Estimates, from a fitted model

# ML-estimated thermal conductivity κ [W m⁻¹ K⁻¹]; ML-estimated shear modulus G [GPa]
Ag9As3W2Se16 is 0.313 11.5
Ba4TiSb4 is 0.89 17.0
Rb3Bi2Br3I6 is 0.234 6.8
Ca1.008Mg0.984Fe0.005Mn0.003C1.7Pt0.3O6 is 3.95 47.3
Se0.4Si0.6O2 is 4.15 32.4
Pr0.95Tb0.05As (Fm-3m) is 2.89 46.3
Rb12CrMn2AgS10 is 0.75 10.2
HfCdGe is 13.8 58
lanthanum gallium garnet is 4.62 59
Te0.54P0.46 is 1.95 15.0
MgAgBi is 12.7 20.4
CuCCl2O is 1.17 7.8
Sr6AsF15 is 1.46 31.0
SrMg5As4 is 4.19 36.9
Ge0.26Sn0.74Te is 1.12 16.0
W0.97Ta0.03Se2 is 24.0 36.3
CeSbS2O is 0.91 29.6
Cs2SrO2 (I4/mmm) is 1.05 13.4
VNiSb is 5.1 53
KGdO2 is 4.79 48.5